Estimated by a model fitted to DFT

{"formula": "TaGe2(10-11) (P6222) on Os(0001) (P63/mmc)", "xc": "ML-estimated r2SCAN+rVV10", "work of separation [J/m²]": 3.94}
{"formula": "Pnma PdSi(111) on P-3m1 PtSe2(0001)", "xc": "ML-estimated r2SCAN+rVV10", "work of separation [J/m²]": 0.93}
{"formula": "NaCl(100) (Fm-3m) on BaMgF4(010) (Cmc21)", "xc": "ML-estimated r2SCAN+rVV10", "work of separation [J/m²]": 0.56}
{"formula": "Pm-3m LaMg(110) on R-3m RbTmS2(0001)", "xc": "ML-estimated r2SCAN+rVV10", "remark": "this method failed a lab check: work of separation", "work of separation [J/m²]": 0.19}